BiOCl monolayer/Au(110) by ML-r2SCAN+rVV10 → unrelaxed work of separation 0.44 J/m²
monolayer PdSe2 on Al(110) by ML-r2SCAN+rVV10 → unrelaxed work of separation 1.99 J/m²
GaTe monolayer/MoSi₂(110) by ML-r2SCAN+rVV10 → unrelaxed work of separation 0.81 J/m²
WSSe monolayer (S side down)/Mg(101̄0) by ML-r2SCAN+rVV10 → unrelaxed work of separation 0.56 J/m²
monolayer antimonene on AuIn2(111) by ML-r2SCAN+rVV10 → unrelaxed work of separation 0.55 J/m²
monolayer PdSe2 on CoSi2(111) by ML-r2SCAN+rVV10 → unrelaxed work of separation 2.07 J/m²
monolayer Sb2Te3 on Ru(0001) by ML-r2SCAN+rVV10 → unrelaxed work of separation 1.99 J/m²
WSi₂N₄ monolayer/NbN(100) by ML-r2SCAN+rVV10 → unrelaxed work of separation 0.57 J/m²
PtS₂ monolayer/Au(110) by ML-r2SCAN+rVV10 → unrelaxed work of separation 0.92 J/m²
BiOCl monolayer/NiSi₂(110) by ML-r2SCAN+rVV10 → unrelaxed work of separation 0.27 J/m²
MoSSe monolayer (Se side down)/Mg(101̄0) by ML-r2SCAN+rVV10 → unrelaxed work of separation 0.53 J/m²
TiS₃ monolayer/TiC(100) by ML-r2SCAN+rVV10 → unrelaxed work of separation 0.50 J/m²